Properties predicted by machine learning for known or invented materials:

Within ML-r2SCAN with HSE06's shift, amorphous Ni73Y27 oxide (remark: a learned potential made the glass; this method failed a lab check) is found to have a predicted E_Tauc of 4.02 eV.
Within ML-DFT (PBEsol), Y2MnGeO7 (Pnma, No. 62) is found to have a formation energy from the elements of -2.71 eV/atom.
Within ML-r2SCAN+rVV10, 1L h-BN on a Tl(0001) electrode is found to have an ideal work of separation (unrelaxed) of 0.28 J/m2.
Within ML-r2SCAN with hybrid band edges, the InAlAs2–Lu0.6Sc0.4O1.5 interface (remark: a learned potential made the glass; this method failed a lab check) is found to have a ΔE_c (barrier for electrons) of 1.84 eV.